Approximate values: calculated results with some random noise added.

Q: What is the approximate hybrid DFT (HSE06) energy at the top of the highest solute-atom jump for diffusion of arsenic-site tellurium via arsenic vacancies in zinc blende BAs (q=-2) (remark: In r2SCAN the search met a form with two or more host atoms on other elements' sites, 8.0 eV under the path's top; The r2SCAN search in 64 sites also met a path whose top is at only about 7.8 eV; The program warned of excitonic_instability at the lowest form or on the highest hop, so an electronic state may not be the lowest)? A: 7.72 eV.
For a system consisting of C_Ge or C_Si at the Si$_{0.5}$Ge$_{0.5}$/Si(110) interface (1.19×10¹⁴ per cm²) (remark: the alloy is an ordered stand-in), the approximate DFT (r2SCAN) energy at the Ge site in bulk Si$_{0.5}$Ge$_{0.5}$ relative to the main interface site is about 0.2 eV.
Estimated metastable E$_{CBM}$ - E(0/−) for zirconium-site gallium adjacent to zirconium-site lanthanum in m-ZrO$_{2}$ (remark: the host may rearrange around Ga_Zr–La_Zr(0)) (approximate hybrid DFT (HSE06)): about 3.73 eV.
This section concerns a BiClTe/GaSe heterobilayer, whose conduction-band offset (BiClTe minus GaSe) in approximate r²SCAN+rVV10 with HSE06 band edges is -1.03 eV.
As for oxygen-site carbon adjacent to silicon-site hafnium in α-quartz SiO$_{2}$ (P3$_{2}$21) (remark: C_O–Hf_Si(-1) has rearranged away from the named sites; C_O–Hf_Si(-2) has rearranged away from the named sites), the E(−/2−) - E$_{VBM}$ with approximate PBE0 comes out at about 5.60 eV.
Question: For scheelite CaWO$_{4}$(001) on hexagonal YCuO$_{2}$(10$\bar{1}$0), what is the work of separation per unit area in approximate r²SCAN+rVV10? Answer: 0.5 J m-2.
Approximate hybrid DFT (HSE06) E$_{CBM}$ - E(4+/3+) for hafnium-site tantalum adjacent to an interstitial nitrogen atom in baddeleyite-type HfO$_{2}$ (remark: Ta_Hf–N_i can rearrange into a lower defect): 4.87 eV.
Approximate DFT (r2SCAN) shift in band alignment of germanium with respect to Si$_{0.25}$Ge$_{0.75}$ for O as an interstitial at the interface of Ge on Si0.25Ge0.75(001) (0.79×10¹⁴ per cm²) (remark: the alloy is an ordered stand-in): about 0.00 eV.
This section concerns Al0.3125Ga0.6875As0.0625Sb0.9375/In0.0625Al0.9375Sb on InP0.5625Sb0.4375(110), whose conduction-band offset (In$_{0.0625}$Al$_{0.9375}$Sb minus Al$_{0.3125}$Ga$_{0.6875}$As$_{0.0625}$Sb$_{0.9375}$) in approximate HSE06 with spin–orbit coupling is about 0.59 eV.
Density functional theory with approximate DFT (r2SCAN) puts the E$_{seg}$ (relative to bulk AlN) for Bi replacing N at the interface between AlN and the GaN(0001) substrate (0.71×10¹⁴ per cm²) at about -1.83 eV.
[approximate DFT (r2SCAN)] The solute-vacancy binding energy (positive = attractive) for diffusion of tungsten-site cobalt via tungsten vacancies in W is about 0.1 eV.
